Surrogate-model predictions

Within ML-estimated HSE06, a complex of an extra, interstitial hydrogen atom and a Li_i interstitial in monoclinic HfO2 (P21/c) (remark: shallow levels aren't counted) is found to have a +2/0 charge-state transition energy above the VBM of 3.71 eV.
Within ML-predicted r2SCAN, migration of interstitial arsenic in In2O3 (Ia-3) (bixbyite, charge -1) is found to have a kinetic barrier to long-range diffusion of 1.39 eV.
A complex of As substituting for N and S replacing a N atom in wurtzite AlN (P63mc) was studied in ML-estimated HSE06, where its stabilization energy of the pair in As_N(0) + S_N(+1) → As_N–S_N(+1) equals -0.03 eV.
Within ML-estimated HSE06, the first-neighbour pair formed by the Al-on-Ti substitution and In on the Sr sublattice in tetragonal SrTiO3 (remark: shallow levels aren't counted) is found to have a (+2/0) level measured from the valence band maximum of 0.41 eV.